Predictions of a model fitted to DFT for known or invented materials

When trigonal sodium thorium fluoride (Na2ThF6) (P321) is calculated with ML-r²SCAN and HSE06, the static εr is 10.